| crystal | symmetry | system | method | result |
|---|---|---|---|---|
| (001)-oriented BMn₆P surface | C2 | - | ML-DFT (r2SCAN) | DFT-r2SCAN adsorption energy of atomic nitrogen -1.4 eV |
| Mn2CrSbO6 | P1 | (10-1) surface | ML-RPBE | Ead of H using RPBE -0.5 eV |
| (111)-oriented FeZn₂ surface | Fm-3m | - | an ML model of the study of adsorption in HSE06 (starting from r2SCAN+rVV10's structures) | O adsorption energy (HSE06) 0.1 eV |
| (100)-oriented Hf₂ScSi surface | Pnma | - | ML-RPBE | OH adsorption energy using the revised PBE functional of Hammer, Hansen and Nørskov -2.3 eV |
| (001)-oriented In₅NbRu₆ surface | Immm | - | an ML model of the study of adsorption in HSE06+D4 (starting from r2SCAN's structures) | HSE06+D4 adsorption energy of chlorine -1.2 eV |
| (001)-oriented As₂Ca surface | I4₁22 | - | an ML model of the study of adsorption in HSE06+D4 (starting from r2SCAN's structures) | HSE06+D4 adsorption energy of sulfur -0.9 eV |
| (001)-oriented CuLaSe₃Sr surface | Pnma | - | an ML model of the study of adsorption in HSE06+D4 (starting from r2SCAN+rVV10's structures) | HSE06+D4 adsorption energy of oxygen 1.6 eV |
| (10-14)-oriented KLaPo₂ surface | R-3m | - | an ML model of the study of adsorption in HSE06 (starting from r2SCAN+rVV10's structures) | O adsorption energy (HSE06) 0.9 eV |
| (001)-oriented Mg₂O₁₅V₇ surface | P2₁/m | - | ML-DFT (r2SCAN) | *COOH adsorption energy ΔE from r2SCAN -1.0 eV |
| (100)-oriented Co₂Ga₅ surface | P4/mbm | - | ML-RPBE | OH adsorption energy using the revised PBE functional of Hammer, Hansen and Nørskov -0.2 eV |
| (110)-oriented Co₂MnSb surface | Fm-3m | - | an ML model of the study of adsorption in HSE06 (starting from r2SCAN's structures) | CO adsorption energy (HSE06) -2.0 eV |
| (31-2)-oriented Ba₃O₈Ru₂ surface | C2/m | - | ML-DFT (r2SCAN) | *NH₃ adsorption energy ΔE from r2SCAN -1.0 eV |
| (001)-oriented O₇V₂Zn₂ surface | C2/m | - | ML-RPBE | Ead of O using RPBE 3.7 eV |
| Sb3NS3 | Pnma | (100) surface | an ML model of the study of adsorption in HSE06 (starting from r2SCAN's structures) | CO adsorption energy (HSE06) -0.1 eV |
| (001)-oriented Hf₅NaS₈ surface | P2/m | - | ML-RPBE | CO adsorption energy using the revised PBE functional of Hammer, Hansen and Nørskov -0.4 eV |
| (0001)-oriented Pd₈Ta₂Te₅ surface | P-3m1 | - | an ML model of the study of adsorption in HSE06 (starting from r2SCAN's structures) | OH adsorption energy (HSE06) 1.3 eV |
| (11-22)-oriented Ga₂O₉Sb₄ surface | P-3c1 | - | an ML model of the study of adsorption in HSE06 (starting from r2SCAN's structures) | OH adsorption energy (HSE06) 1.3 eV |
| (111)-oriented LaRbTe₄ surface | P4/nbm | - | an ML model of the study of adsorption in HSE06+D4 (starting from r2SCAN+rVV10's structures) | adsorption energy E_ads of CO calculated using HSE06 with the D4 dispersion correction -0.5 eV |
| Ca3NP2 | P-62m | (11-21) surface | ML-RPBE | Ead of O using RPBE -1.1 eV |
| Sc5Ga3 | C2/m | (010) surface | an ML model of the study of adsorption in HSE06 (starting from r2SCAN's structures) | H adsorption energy (HSE06) -1.3 eV |
| (102)-oriented AgGa₆Zr surface | P4/mmm | - | ML-RPBE | CH₃ adsorption energy using the revised PBE functional of Hammer, Hansen and Nørskov 0.8 eV |
| (221)-oriented C₁₂TiW₂Zr₉ surface | P4/mbm | - | ML-RPBE | Ead of H using RPBE -0.5 eV |
| CaAgP | P63/mmc | (0001) surface | ML-RPBE | Ead of C using RPBE 4.0 eV |
| (21-1)-oriented CrO₇P₂ surface | P-1 | - | ML-RPBE | Ead of H using RPBE -1.5 eV |
| (001)-oriented Ge₈NiY₄ surface | Pmm2 | - | ML-RPBE | Ead of O using RPBE -0.9 eV |
| (210)-oriented MnO₅Th₂ surface | Pnma | - | an ML model of the study of adsorption in HSE06+D4 (starting from r2SCAN's structures) | HSE06+D4 adsorption energy of hydrogen 0.5 eV |
| ScTi2TaN4 | P4/mmm | (101) surface | ML-RPBE | Ead of O using RPBE -1.5 eV |
| (0001)-oriented Ga₂IrLi₄ surface | R-3m | - | ML-RPBE | Ead of N using RPBE 0.3 eV |
| BaSr6Mn8HgO24 | Fmm2 | (010) surface | an ML model of the study of adsorption in HSE06 (starting from r2SCAN's structures) | NH₃ adsorption energy (HSE06) -1.4 eV |
| CoSnTe | Pma2 | (010) surface | ML-RPBE | Ead of H using RPBE -0.2 eV |
| (130)-oriented BaCd₂Pt surface | Cmcm | - | ML-DFT (r2SCAN) | DFT-r2SCAN adsorption energy of atomic oxygen -0.7 eV |
| Ti2HfC3 | Pnma | (010) surface | ML-DFT (r2SCAN) | *CO adsorption energy ΔE from r2SCAN -1.4 eV |